Estimates, from a fitted model

# ML-estimated indentation hardness [gigapascals]
CoSb₂S₄ = 1.42
Nb₄InC₃ (niobium indium carbide) = 4.02
HfCuWC₃ (hafnium copper tungsten carbide) = 14.3
Co-Os compound Co₅Os₁₂ = 6.4
Hf0.93Si0.07Se = 5.6
Li₂NbO₈ (lithium niobium oxide) = 2.77
CrMnFeCoV = 5.5
GdOs₁.₇Se₀.₃Zn₂₀ = 4.46
SeO (selenium monoxide) = 1.63
Co₂MoSi (cobalt molybdenum silicide) = 9.0
SmAlAs (samarium aluminum arsenide) = 4.31
Tl₁.₂₅Cs₃.₇₅Se₃ (thallium cesium selenide) = 0.56
NbB₁₂ (niobium boride) = 30.8
HfCo₂Ge₂ (hafnium cobalt germanide) = 6.7
V₃P₄ (vanadium phosphide) = 8.9
Ba₀.₇Sr₀.₃NdCuS₃ = 2.91